Learned estimates of DFT results (not calculations):

ML-r²SCAN+U+rVV10 run on LiMnBr3 [R-3, No. 148] finished: mean electron mass = 5.8 electron masses